Estimates for ideal, clean interfaces

When P63/mmc Ru(10-10) on P63/mmc Os(0001) is calculated with ML-predicted r2SCAN+rVV10, the work of separation is 6.01 J/m². We ran ML-predicted r2SCAN+rVV10 on an orthorhombic V$_{3}$B$_{4}$(001)/monoclinic HfTe$_{3}$(001) stack and found that its work of separation is 2.23 J/m².